Estimated by a model fitted to DFT

Fe on Hf's site next to La on Hf's site in polar orthorhombic HfO2 was studied in surrogate HSE06, where its complex binding energy, Fe_Hf(-1) + La_Hf(-1) → Fe_Hf–La_Hf(-2) equals 0.06 eV.

Within estimated HSE06, the nearest-neighbour configuration of the S-on-Si substitution and the Fe_i defect in diamond cubic Si [Fd-3m] is found to have a binding energy (positive if they attract) (S_Si(0) + Fe_i(0) → S_Si–Fe_i(0)) of 0.96 eV.

Ca on Ga's site next to Sc on Ga's site in α-GaN was studied in ML-estimated HSE06, where its binding energy for all-neutral constituents equals 0.03 eV.

Within surrogate HSE06, Al on Zr's site next to P on O's site in monoclinic ZrO2 is found to have a E_B (neutral) of 3.32 eV.

Within ML-HSE06, a complex of the Mg vacancy and a vacancy left by a missing Mg atom at nearest-neighbour separation in MgO [Fm-3m] is found to have a E_B (neutral) of 1.71 eV.

Within surrogate HSE06, a single F interstitial paired with interstitial Cr at nearest-neighbour distance in diamond-cubic Ge is found to have a binding energy (positive if they attract) (Cr_i(+2) + F_i(-1) → Cr_i–F_i(+1)) of 0.95 eV.

Within ML-estimated HSE06, the Cu-on-Si substitution immediately neighbouring an interstitial H atom in 3C-SiC is found to have a complex binding energy with E_F at mid-gap of 2.28 eV.

Within ML-HSE06, a carbon interstitial beside lanthanum replacing a hafnium atom in hafnon (HfSiO4) is found to have a complex binding energy for total charge +1 of 1.26 eV.